Values estimated by a neural network for known or invented materials

Formula, Space group, Case, Theory, Remark, Result
crystalline Hf3WC4 on amorphous ZrO2 with 7 O/nm² between them, -, -, ML-DFT-r2SCAN, a learned potential made the glass; this method failed a lab check, effective work function 3.7 eV
K3LaY2TiS8, "R3m, #160", -, ML-r2SCAN+rVV10, -, energy of formation -2.0 eV/atom
Ba2FeCrO5, P-6, -, ML-r2SCAN+U+rVV10, -, energy of formation -2.6 eV/atom
amorphous Si62Cd38 oxynitride with 26% N, -, -, an ML model of a learned potential, -, density 3.4 g/cm³
Ga (gallium), "P6_3/mmc, #194", isolated Zn solute atom, ML-DFT-r2SCAN, -, heat of solution from its element 0.2 eV
Sn, I41/amd, dilute Zr solute, ML-DFT-r2SCAN, -, heat of solution from its element 0.2 eV
Ca3Y6Te8Se4, "C2/c, #15", -, ML-r2SCAN+rVV10, -, hole mass 0.6 m_e
ZnS0.8125Te0.1875/In0.5Al0.5P interface on a (001) GaP0.625Sb0.375 substrate, -, -, ML-HSE06 with spin–orbit coupling, this method failed a lab check, hole barrier from the first layer into the second 0.0 eV
Sb28Te8Se64 glass, -, -, an ML model of a learned potential, -, density 5.2 g/cm³
Ag4TlPb2BiO6, "P2_1, #4", temperature: 300, ML-DFT-r2SCAN, -, mean lattice thermal conductivity with one isotope of each element at 300 K by the Boltzmann equation in r2SCAN 0.8 W/(m K)
MgGaAlS4, "Imma, #74", -, ML-DFT-r2SCAN, -, hole mass 0.9 m_e
Re2MnZn2Cd3, "Pm, #6", -, ML-r2SCAN+rVV10, -, energy of formation 0.1 eV/atom
Au3Bi4Te2, "P31m, #157", -, ML-r2SCAN+rVV10, -, plasma frequency 4.9 eV
CaMg4MoRhAu8, "C2, #5", -, ML-DFT-r2SCAN, -, plasma frequency 3.6 eV
InBrCl2, C2/m, -, ML-DFT-HSE06, -, electronic permittivity 3.3
amorphous N2O5 on 4H-SiC, -, -, ML-r2SCAN with hybrid band edges, a learned potential made the glass; this method failed a lab check, electron barrier 2.1 eV